ML estimates for possibly hypothetical materials.

Within ML-r2SCAN+rVV10 with HSE06 band edges, Fm-3m Al(110) on P42/m PdS(001) (remark: this method failed a lab check) is found to have a ΦBn of -0.2 eV.
Within ML-r2SCAN meta-GGA, Zr5FeSn3 (space group P63/mcm) is found to have a room-temperature resistivity of 98 μΩ·cm.
Within ML-r2SCAN+rVV10 with HSE06 band edges, the orthorhombic ZnGeN2(010)/rhombohedral YOF(0001) heterojunction is found to have a barrier height for holes going from the film to the substrate of 1.5 eV.
Se migration by the interstitial mechanism in Dy3FeGaSe7 (space group P63) (path: the easiest) was studied in ML-r2SCAN+rVV10 on a learned potential's paths, where its diffusion energy barrier equals 0.4 eV.
GaN/CdO on ZnO(0001) was studied in ML-HSE06 with spin–orbit coupling (remark: this method failed a lab check), where its barrier height for holes going from the first layer to the second layer equals -0.4 eV.
Within ML-r2SCAN meta-GGA, Y5Ta2O12(20-3) (space group No. 12) (from the bulk band edges) is found to have an ionisation energy of 3.2 eV.
CaBe2H6 (space group No. 14) was studied in ML-r2SCAN meta-GGA, where its shear modulus equals 21 GPa.
Within ML-r2SCAN meta-GGA, the a-SiO2/a-HfO2 interface with Ti–W oxide interlayer (cation ratio 75:25) (remark: a learned potential made the glass; this method failed a lab check; the HfO2 is largely crystalline) is found to have a threshold-voltage change (ΔVTH) of -0.15 V.